Estimates, from a fitted model

Columns: ML-estimated band gap energy [eV]; ML-estimated linear thermal expansion coefficient [×10⁻⁶ K⁻¹]; ML-estimated thermal conductivity [W/(m K)]; ML-estimated formation enthalpy [eV/atom]; ML-estimated indentation hardness [GPa]
CsV0.95P0.05O3 2.92, 24, 1.37, -2.46, 2.3
Li0.8Al0.44Sn0.56Se2 2.07, 13, 1.27, -0.94, 2.2
Rb4SbAs3Se7 1.58, 31, 0.53, -0.71, 0.9
Li8GeHgS4Se3 2.58, 18, 1.11, -1.14, 1.8
Ge0.8Sn0.2O2 4.28, 5.5, 24.0, -1.96, 14
KNaMgH4 4.69, 29, 3.70, -0.33, 1.8
SrHo2Te4 1.52, 13, 1.17, -1.68, 1.9
Sn2PbO6 [Pnma, No. 62] 2.48, 4.4, 20.2, -1.61, 9
Al0.1Cd0.92Sb0.08Te0.9 1.38, 7.2, 1.34, -0.48, 1.2
Cd0.4OSr0.6 [Fm-3m, No. 225] 3.17, 13, 2.75, -2.36, 4.8
Li0.9Ag0.1InS2 [Pna2_1, No. 33] 3.03, 11, 2.99, -1.03, 2.2
CsSm6MgVO13 3.30, 9, 1.41, -3.43, 8
AgMg2GaSe4 2.45, 5.7, 1.18, -0.98, 2.1
Fe0.03Cr0.97SbSe3 0.71, 13, 1.11, -0.48, 2.0
Sb0.25Y0.75S 1.28, 12, 7.9, -2.01, 3.0
Na2Ge3ZnSe8 2.39, 15, 0.89, -0.64, 2.1